Q: What does ML-r2SCAN give for the (0001) surface of Hf12Ge5Ir9C3 (R-3m)?
A: The H adsorption energy (r2SCAN) is -0.7 eV.